Surrogate-model predictions for possibly hypothetical materials.

## PbZr0.75Hf0.25O3/SrSnO3 on SrHfO3(001)
an ML model of a dielectric-dependent hybrid with spin–orbit coupling results
remark: this method failed a lab check
valence band offset ΔE_v (positive if lower in the second layer): 1.38 eV

## β-Al0.5In0.5GaO3/β-AlIn0.5Ga0.5O3 heterojunction on a (001) β-Al0.75In0.5Ga0.75O3 substrate
an ML model of a dielectric-dependent hybrid with spin–orbit coupling results
remark: this method failed a lab check
valence band offset ΔE_v (positive if lower in the second layer): 0.24 eV

## NaNb0.75Sb0.25O3/Ba0.5Pb0.5HfO3 heterojunction on a (001) La0.5Y0.5Sc0.75Lu0.25O3 substrate
an ML model of a dielectric-dependent hybrid with spin–orbit coupling results
remark: this method failed a lab check
valence band offset ΔE_v (positive if lower in the second layer): -0.60 eV

## β-(Al0.75In0.25)2O3/β-Ga2O3 heterojunction on a (−201) β-AlGaO3 substrate
an ML model of a dielectric-dependent hybrid with spin–orbit coupling results
remark: this method failed a lab check
valence band offset ΔE_v (positive if lower in the second layer): 0.02 eV

## β-Al1.5Ga0.5O3/β-Al0.5In0.5GaO3 on β-Al0.5Ga1.5O3(001)
an ML model of a dielectric-dependent hybrid with spin–orbit coupling results
remark: this method failed a lab check
valence band offset ΔE_v (positive if lower in the second layer): -0.59 eV

## SrSnO3/LaGa0.5Sc0.5O3 heterojunction on a (001) Ba0.5Pb0.5TiO3 substrate
an ML model of a dielectric-dependent hybrid with spin–orbit coupling results
remark: this method failed a lab check
valence band offset ΔE_v (positive if lower in the second layer): -0.73 eV

## β-Al1.25In0.25Ga0.5O3/β-Al0.5In0.25Ga1.25O3 heterojunction on a (010) β-Ga2O3 substrate
an ML model of a dielectric-dependent hybrid with spin–orbit coupling results
remark: this method failed a lab check
valence band offset ΔE_v (positive if lower in the second layer): -0.24 eV

## β-AlGaO3/β-AlIn0.5Ga0.5O3 heterojunction on a (010) β-AlIn0.5Ga0.5O3 substrate
an ML model of a dielectric-dependent hybrid with spin–orbit coupling results
remark: this method failed a lab check
valence band offset ΔE_v (positive if lower in the second layer): 0.08 eV

## SrTiO3/Ca0.5Pb0.5TiO3 heterojunction on a (001) Ba0.5Ca0.5TiO3 substrate
an ML model of a dielectric-dependent hybrid with spin–orbit coupling results
remark: this method failed a lab check
valence band offset ΔE_v (positive if lower in the second layer): -1.15 eV

## YScO3/KTa0.25Nb0.75O3 on BaTiO3(001)
an ML model of a dielectric-dependent hybrid with spin–orbit coupling results
remark: this method failed a lab check
valence band offset ΔE_v (positive if lower in the second layer): -0.11 eV

## β-(Al0.75Ga0.25)2O3/β-(Al0.375Ga0.625)2O3 heterojunction on a (−201) β-AlLuO3 substrate
an ML model of a dielectric-dependent hybrid with spin–orbit coupling results
remark: this method failed a lab check
valence band offset ΔE_v (positive if lower in the second layer): -0.25 eV

## β-Al0.75In0.5Ga0.75O3/β-Ga2O3 heterojunction on a (−201) β-AlIn0.25Ga0.75O3 substrate
an ML model of a dielectric-dependent hybrid with spin–orbit coupling results
remark: this method failed a lab check
valence band offset ΔE_v (positive if lower in the second layer): 0.32 eV

## β-Al0.25In0.5Ga1.25O3/β-AlIn0.5Ga0.5O3 heterojunction on a (010) β-Ga2O3 substrate
an ML model of a dielectric-dependent hybrid with spin–orbit coupling results
remark: this method failed a lab check
valence band offset ΔE_v (positive if lower in the second layer): 0.19 eV

## β-AlGaO3/β-Al0.75In0.5Ga0.75O3 heterojunction on a (001) β-Al0.5In0.5GaO3 substrate
an ML model of a dielectric-dependent hybrid with spin–orbit coupling results
remark: this method failed a lab check
valence band offset ΔE_v (positive if lower in the second layer): -0.11 eV

## K0.5Ag0.5NbO3/K0.5Ag0.5Nb0.75Sb0.25O3 heterojunction on a (001) SrTiO3 substrate
an ML model of a dielectric-dependent hybrid with spin–orbit coupling results
remark: this method failed a lab check
valence band offset ΔE_v (positive if lower in the second layer): 0.28 eV

## β-Ga2O3/β-(Al0.125Ga0.875)2O3 heterojunction on a (001) β-Al0.5Ga1.5O3 substrate
an ML model of a dielectric-dependent hybrid with spin–orbit coupling results
remark: this method failed a lab check
valence band offset ΔE_v (positive if lower in the second layer): 0.00 eV

## β-(Al0.625Ga0.375)2O3/β-(Al0.75Ga0.25)2O3 heterojunction on a (−201) β-Al0.25Ga1.75O3 substrate
an ML model of a dielectric-dependent hybrid with spin–orbit coupling results
remark: this method failed a lab check
valence band offset ΔE_v (positive if lower in the second layer): 0.09 eV

## β-(Al0.375Ga0.625)2O3/β-Al0.75In0.25GaO3 heterojunction on a (010) β-Al0.5Ga1.5O3 substrate
an ML model of a dielectric-dependent hybrid with spin–orbit coupling results
remark: this method failed a lab check
valence band offset ΔE_v (positive if lower in the second layer): -0.01 eV

## K0.5Ag0.5NbO3/Sr0.5Pb0.5Zr0.75Ti0.25O3 heterojunction on a (001) BaZrO3 substrate
an ML model of a dielectric-dependent hybrid with spin–orbit coupling results
remark: this method failed a lab check
valence band offset ΔE_v (positive if lower in the second layer): -0.17 eV

## La0.5Y0.5Al0.5Sc0.5O3/Sr0.5Pb0.5ZrO3 on GdScO3(001)
an ML model of a dielectric-dependent hybrid with spin–orbit coupling results
remark: this method failed a lab check
valence band offset ΔE_v (positive if lower in the second layer): -0.95 eV

## SrZrO3/KTaO3 heterojunction on a (001) LaAl0.5Lu0.5O3 substrate
an ML model of a dielectric-dependent hybrid with spin–orbit coupling results
remark: this method failed a lab check
valence band offset ΔE_v (positive if lower in the second layer): -0.25 eV

## PbTiO3/BaZr0.25Ti0.75O3 heterojunction on a (001) SrZrO3 substrate
an ML model of a dielectric-dependent hybrid with spin–orbit coupling results
remark: this method failed a lab check
valence band offset ΔE_v (positive if lower in the second layer): 0.94 eV

## Ba0.5Pb0.5HfO3/SrTiO3 heterojunction on a (001) BaTiO3 substrate
an ML model of a dielectric-dependent hybrid with spin–orbit coupling results
remark: this method failed a lab check
valence band offset ΔE_v (positive if lower in the second layer): 0.23 eV

## β-Ga2O3/β-(Al0.625Ga0.375)2O3 heterojunction on a (−201) β-Ga2O3 substrate
an ML model of a dielectric-dependent hybrid with spin–orbit coupling results
remark: this method failed a lab check
valence band offset ΔE_v (positive if lower in the second layer): 0.27 eV

## BiSc0.5Lu0.5O3/KNbO3 heterojunction on a (001) LaGaO3 substrate
an ML model of a dielectric-dependent hybrid with spin–orbit coupling results
remark: this method failed a lab check
valence band offset ΔE_v (positive if lower in the second layer): 1.06 eV

## Ba0.5Ca0.5HfO3/AgTaO3 heterojunction on a (001) Ba0.5Pb0.5TiO3 substrate
an ML model of a dielectric-dependent hybrid with spin–orbit coupling results
remark: this method failed a lab check
valence band offset ΔE_v (positive if lower in the second layer): -0.92 eV

## BaHf0.75Ge0.25O3/La0.5Bi0.5LuO3 heterojunction on a (001) LaInO3 substrate
an ML model of a dielectric-dependent hybrid with spin–orbit coupling results
remark: this method failed a lab check
valence band offset ΔE_v (positive if lower in the second layer): -1.27 eV

## LaScO3/SrZr0.75Hf0.25O3 heterojunction on a (001) SrTiO3 substrate
an ML model of a dielectric-dependent hybrid with spin–orbit coupling results
remark: this method failed a lab check
valence band offset ΔE_v (positive if lower in the second layer): 0.56 eV

## BaZrO3/CaZrO3 heterojunction on a (001) KTaO3 substrate
an ML model of a dielectric-dependent hybrid with spin–orbit coupling results
remark: this method failed a lab check
valence band offset ΔE_v (positive if lower in the second layer): 0.08 eV

## NaTa0.75Sb0.25O3/KTa0.75Sb0.25O3 on La0.5Y0.5Ga0.25Sc0.75O3(001)
an ML model of a dielectric-dependent hybrid with spin–orbit coupling results
remark: this method failed a lab check
valence band offset ΔE_v (positive if lower in the second layer): 0.02 eV

## Ca0.5Pb0.5SnO3/BiScO3 heterojunction on a (001) LaAlO3 substrate
an ML model of a dielectric-dependent hybrid with spin–orbit coupling results
remark: this method failed a lab check
valence band offset ΔE_v (positive if lower in the second layer): -0.09 eV

## La0.5Bi0.5Lu0.5Y0.5O3/BaZrO3 heterojunction on a (001) PbHfO3 substrate
an ML model of a dielectric-dependent hybrid with spin–orbit coupling results
remark: this method failed a lab check
valence band offset ΔE_v (positive if lower in the second layer): 1.18 eV